Wherever a method is named below, the value is a machine-learned estimate of what it would give, not a calculation or measurement. Some random noise has been added.

System: an overlayer of aluminum(111) on B-terminated aluminum diboride (0001) with a sheet density of 9.7e14 Cl atoms per cm² at the buried interface (remark: not checked against measurements); functional: surrogate r2SCAN; relaxed work of separation: 0.0 J m⁻².
For the rhodium(111)/magnesium fluoride (101) interface with H impurities at 1.1e15 cm⁻² (remark: not checked against measurements), surrogate r2SCAN gives the relaxed separation work as about 0.2 J m⁻².
This section concerns cerium(111) bonded to molybdenum monoboride (110) with O at a dose of 1.2e15 cm^-2 in between (remark: this method has passed no lab check, and failed one on pairs that react), whose interfacial work of separation in surrogate r2SCAN+rVV10 is 0.7 J m⁻².
Question: For the iron(110)/Pt-terminated PtCoO₂(0001) stack with a sheet density of 8.8e14 S atoms per cm² between the layers (remark: not checked against measurements), what is the relaxed interfacial work of separation in surrogate r2SCAN? Answer: about 2.59 J m⁻².
Estimated relaxed work of separation (cost per unit area of detaching the film, with the impurity on the more favourable face) for O-terminated PtCoO₂(0001) coated with iridium(111), with 8.3 atoms of H per square nanometre at the boundary (remark: not checked against measurements) (surrogate r2SCAN): 0.4 J m⁻².
